Learned estimates of DFT results for materials that may not exist (not first-principles results).

According to ML-r²SCAN+rVV10, the Ba2OTe(001) (P4/nmm)/barium zinc oxysulfide (110) (Cmcm) interface has an interface dipole potential step ΔV of -0.78 eV.
At the ML-DFT (r2SCAN) level, Br2 N1 Na5 [R3] shows a vib. free energy (200 K) of 2.1 meV atom⁻¹.
At the ML-DFT (r2SCAN) level, Pd5SiAl [Imma] shows an average imaginary part of the interband relative permittivity (800–2500 nm) of 30.8.
According to ML-DFT (r2SCAN), Al1 Au3 Sr1 [Imma] has a LSPR quality factor −ε′/ε″ (λ = 633 nm) of 0.70.
According to ML-DFT (r2SCAN), Ca1 Hf1 Mg1 Sr1 [F-43m] has a LSPR quality factor −ε′/ε″ (λ = 633 nm) of 0.39.
At the ML-DFT (r2SCAN) level, Cs2KBe3P3 [C2/c] shows a vib. free energy (200 K) of 26.3 meV atom⁻¹.
According to ML-r²SCAN+rVV10, non-crystalline La0.66Sn0.22Si0.12O1.67 (remark: a learned potential made the glass) has an average bond length of 2.337 angstrom.
At the ML-DFT (r2SCAN) level, N2 Sb1 Ti4 Zn1 [P-6m2] shows an interband contribution to ε2 at 0.75 eV of 54.
According to ML-r²SCAN+rVV10 shifted to the HSE06 gap, B22 C15 O3 [P1] has a RI at 589 nm of 2.73.
At the ML-DFT (r2SCAN) level, ordered HfGa1.5In0.5 [P4/mmm] shows a mean atomic volume of 18.5 Å3/atom.
At the ML-DFT (r2SCAN) level, PdRhZnSn [Pm] shows a Young's modulus (Y) of 94 GPa.
According to ML-DFT (r2SCAN), Ca1 Ge4 La1 Ni2 [Amm2] has an interband contribution to ε2 at 2 eV of 12.8.
According to ML-r²SCAN+U, MgGaInO4 [Imma] has a hole mass parallel to the c-axis of 3.0 m_0.
At the ML-DFT (r2SCAN) level, NaGdO3 [R-3] shows a maximum phonon gap of 124 cm^-1.
According to ML-r²SCAN+rVV10, Ba2 In1 Sb1 Se5 [Cmc21] has an estimated volume deformation potential of the minimum direct band gap of -0.29 eV.
According to ML-DFT (r2SCAN), Na2 O3 Te1 [P21/c] (300 K) has a κ-weighted median phonon relaxation time of 5.7 ps.
At the ML-DFT (r2SCAN) level, Ge1 Mn1 Na2 O4 [Pc] shows a maximum local magnetic moment of 4.0 μ_B.
According to ML-r²SCAN+rVV10 shifted to the HSE06 gap, Ge6 H6 N9 O3 Rb3 [P-62c] has a n⊥c (λ = 589 nm) of 1.83.
According to ML-DFT (r2SCAN), Al6 Mo4 Ni4 V4 Zr5 [Pn-3] has a real part of the dielectric constant at a wavelength of 633 nm of 0.3.
At the ML-DFT (r2SCAN) level, Sm2Ti2Si5MoPd4 [P4/mmm] (remark: 4f moments left out) shows a magnetization of 0.017 T.
At the ML-DFT (r2SCAN) level, Ga2 Ni1 Sc1 [Cmcm] shows a maximum phonon gap of 0 cm^-1.
At the ML-DFT (r2SCAN) level, Ag1 Au1 Pd2 Sc4 [R-3m] shows a Young's modulus (Y) of 94 GPa.
According to ML-DFT (r2SCAN), B1 Ce1 N2 [P-1] (300 K) has a κ_lat (c axis) of 5.2 W/(m·K).
According to ML-r²SCAN+rVV10 shifted to the HSE06 gap, KNaB2Cl8 [P-1] has a direct absorption coefficient at 589 nm of 0.0 per μm.
According to ML-r²SCAN+U, Ba1 F7 Mo1 Sr1 [P21/c] has an E(VB) − E(VB−1) in the spin channel of the valence-band maximum of 0.001 eV.
According to ML-DFT (r2SCAN), Al1 Y3 Zn2 [P-3m1] has a smallest intraband plasma frequency of 3.05 eV.
At the ML-r²SCAN+rVV10 level, the neodymium oxysulfide (01-11) (P-3m1)/SrNiF6(10-10) (R-3m) interface shows an interface dipole potential step ΔV of -1.94 eV.
At the ML-DFT (r2SCAN) level, Ca3 Ga1 La1 Sb4 [C2/m] shows a Ranganathan–Ostoja-Starzewski anisotropy index of 0.80.
According to ML-r²SCAN+U, Ba1 Cu1 O5 W1 [C2/c] has a bandgap calculated with spin–orbit coupling (SOC) of 1.58 eV.
According to ML-r²SCAN + spin-orbit coupling, La2Te3 [C2/m] has a spin splitting ΔCB of 0.0 meV.
At the ML-r²SCAN shifted to the HSE06 gap level, Au3 Ge1 K1 S4 [Pbca] shows a limiting efficiency of a 0.5-micrometre-thick solar cell based on the direct absorption spectrum of 6.6 %.
According to ML-r²SCAN+rVV10, Cs2AgBiH6 [Fm-3m] has a centroid of the phonon DOS of 547 cm^-1.